Calculated results with some random noise added

Task: estimate the approximate HSE06 result for Sc on Hf's site next to Sn on Hf's site in monoclinic HfO2.
Answer: thermodynamic -1/-3 level above the valence band 4.74 eV